Properties predicted by machine learning for known or invented materials (not calculations).

[ML-r²SCAN+rVV10 with HSE06 band edges] cubic Cu3Au(100) on a cubic ZnSe(110) substrate (remark: this method failed a lab check): barrier height ΦBn = 0.85 eV